# Learned estimates of DFT results for possibly hypothetical materials (not simulated directly)

| crystal | symmetry | method | result |
|---|---|---|---|
| hexagonal CeNO3F | #190 | ML-r2SCAN+U and HSE06 | largest harvesting figure 2.81 GPa |
| trigonal Ir5Te4 | #157 | ML-r2SCAN+rVV10 | lead of parallel spins over the best other order 0 meV per magnetic atom |
| monoclinic SnBiZr2 | #11 | ML-DFT (r2SCAN) | wavelength (dip in reflectance) 467 nm |
| cubic protactinium metal (Pa) | #225 | ML-DFT (r2SCAN) | reflectance (450 nm) 71.2 % |